Surrogate-model predictions for known or invented materials (not first-principles results)

## NiMn2SnO6 (P1)
ML-DFT-HSE06 results
electronic permittivity: 5.57

## Pm2Pr3Y5Se15 (Cmcm)
ML-r2SCAN and r2SCAN+rVV10 results
electronic permittivity: 7.56

## Pb3WO6 (C2/c)
ML-DFT-HSE06 results
electronic permittivity: 4.84

## ZnAl4P4Se (R3m)
ML-DFT-HSE06 results
electronic permittivity: 7.06